# Output of a DFT surrogate for materials that may not exist

Task: estimate the ML-r2SCAN+D4 result for Sr5ZrTi4O15 (space group Cmmm, #65).
Answer: isotopically pure average lattice thermal conductivity at room temperature (r2SCAN, BTE) 3.7 W/m·K

Q: What does ML-r²SCAN give for LiAg2AsO4 (space group P-42c)?
A: The isotopically pure average lattice thermal conductivity at room temperature (r2SCAN, BTE) is 1.01 W/m·K.

Task: estimate the ML-r2SCAN+U result for Ni2Ga2O5 (space group I-42d, #122) (temp. 300 K).
Answer: κ_L (isotopically pure) 24.9 W/m·K

Q: What does ML-r2SCAN+rVV10 give for Mg2ZnHg2S5 (space group C2, #5) (temp. 300 K)?
A: The κ_L (isotopically pure) is 1.34 W/m·K.

Task: estimate the ML-r2SCAN+rVV10 result for BiMgTeI3 (space group P3m1, #156) (temp. 300 K).
Answer: κ_L (isotopically pure) 1.44 W/m·K

Task: estimate the ML-r²SCAN result for LiGaO2 (space group R-3m) (temperature: 300).
Answer: isotopically pure average lattice thermal conductivity at room temperature (r2SCAN, BTE) 10.7 W/m·K

Task: estimate the ML-r2SCAN+rVV10 result for Zn11Cu2Te2S10 (space group C2221, #20) (temp. 300 K).
Answer: κ_L (isotopically pure) 8.1 W/m·K

Task: estimate the ML-r²SCAN result for Al2AgTe4Au (space group Cc) (temperature: 300).
Answer: isotopically pure average lattice thermal conductivity at room temperature (r2SCAN, BTE) 0.51 W/m·K

Q: What does ML-r²SCAN give for LiLa2AsO6 (space group Cm, #8) (temperature: 300)?
A: The isotopically pure average lattice thermal conductivity at room temperature (r2SCAN, BTE) is 5.1 W/m·K.

Q: What does ML-r²SCAN give for Ca12Al2Si3Se4O17 (space group P63/m) (temperature: 300)?
A: The isotopically pure average lattice thermal conductivity at room temperature (r2SCAN, BTE) is 1.56 W/m·K.

Task: estimate the ML-r²SCAN result for ReBi3Pt2O9F3 (space group Pmc21, #26) (temp. 300 K).
Answer: κ_L (isotopically pure) 2.35 W/m·K

Task: estimate the ML-r²SCAN result for SnNbO3 (space group P21/c, #14) (temp. 300 K).
Answer: κ_L (isotopically pure) 2.54 W/m·K

Task: estimate the ML-r²SCAN result for Si2Se3 (space group P-3, #147) (temperature: 300).
Answer: isotopically pure average lattice thermal conductivity at room temperature (r2SCAN, BTE) 2.17 W/m·K

Q: What does ML-r²SCAN give for CaSc9ZrO15(AcO3) (space group C2/c, #15)?
A: The isotopically pure average lattice thermal conductivity at room temperature (r2SCAN, BTE) is 3.6 W/m·K.

Task: estimate the ML-r2SCAN+U result for AgCoRhF6 (space group P312, #149) (temp. 300 K).
Answer: κ_L (isotopically pure) 1.97 W/m·K

Task: estimate the ML-r2SCAN+U result for Y4Mg2Mn2Al7O22 (space group P21/c, #14) (temp. 300 K).
Answer: κ_L (isotopically pure) 5.8 W/m·K

Task: estimate the ML-r²SCAN result for Zn2GeSiN4 (space group Pmn21).
Answer: isotopically pure average lattice thermal conductivity at room temperature (r2SCAN, BTE) 61 W/m·K

Task: estimate the ML-r²SCAN result for Ba6Nb2O11 (space group P1, #1).
Answer: isotopically pure average lattice thermal conductivity at room temperature (r2SCAN, BTE) 0.99 W/m·K

Q: What does ML-r²SCAN give for CdBe2Se3 (space group Cc) (at 300 K)?
A: The κ_L (isotopically pure) is 8.9 W/m·K.

Task: estimate the ML-r2SCAN+rVV10 result for LiLuSe2 (space group R-3m, #166).
Answer: isotopically pure average lattice thermal conductivity at room temperature (r2SCAN, BTE) 2.87 W/m·K

Task: estimate the ML-r²SCAN result for Sc2Ti3Ir4AgSn4Sb (space group Imm2, #44) (temperature: 300).
Answer: isotopically pure average lattice thermal conductivity at room temperature (r2SCAN, BTE) 6.7 W/m·K

Q: What does ML-r²SCAN give for SrRuWO6 (space group P312, #149) (temp. 300 K)?
A: The κ_L (isotopically pure) is 3.5 W/m·K.

Task: estimate the ML-r2SCAN+rVV10 result for K6SrBr8 (space group I212121, #24) (temp. 300 K).
Answer: κ_L (isotopically pure) 0.80 W/m·K

Task: estimate the ML-r²SCAN result for ZnAlON (space group P3m1, #156).
Answer: isotopically pure average lattice thermal conductivity at room temperature (r2SCAN, BTE) 67 W/m·K